Machine-learning estimates, not calculations

1. hexagonal Tb(10-11)/orthorhombic ZnGeN2(100) stack: ML-predicted r2SCAN+rVV10 (remark: this method failed a lab check: work of separation) work of separation 3.21 J/m²